Estimated by a model fitted to DFT

formula & space group & case & theory & result \\
\hline
o-HfO₂ & No. 29 & defect pair of interstitial Ni and a substitutional Y impurity at the Hf site & estimated HSE06 & binding energy (positive if they attract) (between neutral defects) 3.06 eV \\
wurtzite GaN & No. 186 & defect pair of a substitutional P impurity at the Ga site and a substitutional F impurity at the N site & surrogate HSE06 & binding energy (positive if they attract) (Fermi level at the valence band's top) -1.99 eV \\